Approximate values: calculated results with some random noise added.

The top of the highest hop in which the guest moves obtained with approximate HSE06 hybrid DFT for V(Hf)-mediated Sn(Hf) diffusion in polar orthorhombic hafnium dioxide (-4 charge state) (remark: The r2SCAN search in the smaller supercell gave a path whose top lies 0.5 eV above this path's highest saddle in that same cell; The r2SCAN search in 96 sites also met a path whose top is at only about 2.2 eV) is 2.3 eV.
We report the approximate r2SCAN meta-GGA top of the highest hop in which the guest moves for V(Mo)-mediated Au(Mo) diffusion in bcc molybdenum as 0.57 eV.
Estimated top of the highest hop in which the guest moves for N migration by the vacancy mechanism in ZnS (F-43m, zinc-blende, on S's site, paired with a vacancy of S, charge -1) (remark: The lowest form's or the saddle's largest moves, in the smaller cell and then in HSE06, add up to over 0.8 Å, so HSE06's value is less sure) (approximate HSE06 hybrid DFT): 3.6 eV.
In this work, the top of the highest hop in which the guest moves for V(Co)-mediated Al(Co) diffusion in fluorite-type cobalt disilicide at the approximate r2SCAN meta-GGA level is 3.15 eV.
Within the approximate HSE06 hybrid DFT approximation, the top of the highest hop in which the guest moves for Mg migration by the vacancy mechanism in SnO2 (P42/mnm, rutile, on Sn's site, paired with a vacancy of Sn, charge -6) (remark: r2SCAN's barrier changed by -0.51 eV from the smaller supercell to the larger, so it may not be converged in the cell's size; The guest and the vacancy have formal charges of one sign, so they may repel, and be kept together only by the definition; In r2SCAN a form with the empty site further from the guest, or the host further rearranged, lies up to 1.0 eV below the lowest compact form; In r2SCAN, at the lowest form, a mostly filled level lies 0.35 eV above the host's conduction edge, so with that method's gap the defect may not hold this charge there) takes the value about 2.1 eV.
Here the top of the highest hop in which the guest moves for V(As)-mediated Se(As) diffusion in zincblende gallium(III) arsenide (+2 charge state) (remark: The guest and the vacancy have formal charges of one sign, so they may repel, and be kept together only by the definition) is given by approximate HSE06 hybrid DFT as 1.81 eV.
Based on approximate r2SCAN meta-GGA, the top of the highest hop in which the guest moves for Al migration by the vacancy mechanism in ZnSe (F-43m, zinc-blende, on Zn's site, paired with a vacancy of Zn, charge -1) is estimated at about 1.7 eV.
We consider V(Ga)-mediated In(Ga) diffusion in zincblende gallium(III) antimonide (-3 charge state), for which the approximate HSE06 hybrid DFT top of the highest hop in which the guest moves is 1.7 eV.
The approximate r2SCAN meta-GGA data give the top of the highest hop in which the guest moves for V(Zn)-mediated Sc(Zn) diffusion in zincblende zinc(II) sulfide (-1 charge state) as 1.24 eV.
Approximate HSE06 hybrid DFT | V(O)-mediated S(O) diffusion in β-gallia (+2 charge state) | top of the highest hop in which the guest moves | about 1.3 eV
The approximate r2SCAN meta-GGA value of the top of the highest hop in which the guest moves for V(Zn)-mediated In(Zn) diffusion in zincblende zinc(II) selenide (-1 charge state) is 1.16 eV.
With the approximate r2SCAN meta-GGA functional, the top of the highest hop in which the guest moves for V(Ni)-mediated Cu(Ni) diffusion in fcc nickel works out to 1.2 eV.
In this work, the top of the highest hop in which the guest moves for V(Zn)-mediated Ca(Zn) diffusion in zincblende zinc telluride (-2 charge state) at the approximate HSE06 hybrid DFT level is about 0.2 eV.
Our approximate r2SCAN meta-GGA estimate of the top of the highest hop in which the guest moves for V(Sn)-mediated Ti(Sn) diffusion in rutile stannic oxide (-4 charge state) is about 2.14 eV.
Approximate r2SCAN meta-GGA puts the top of the highest hop in which the guest moves for V(C)-mediated N(C) diffusion in diamond-cubic carbon (neutral, unpaired electrons: 1) at about 5.00 eV.
Going by approximate HSE06 hybrid DFT, the top of the highest hop in which the guest moves for S migration by the vacancy mechanism in Si3N4 (P63/m, β-phase, on N's site, paired with a vacancy of N, charge +2) should be 5.1 eV.
What does approximate HSE06 hybrid DFT give for the top of the highest hop in which the guest moves of V(Al)-mediated In(Al) diffusion in corundum aluminium oxide (-3 charge state)? about 2.56 eV.
Within the approximate HSE06 hybrid DFT approximation, the top of the highest hop in which the guest moves for V(Zr)-mediated Ge(Zr) diffusion in monoclinic zirconium oxide (-4 charge state) takes the value about 2.36 eV.
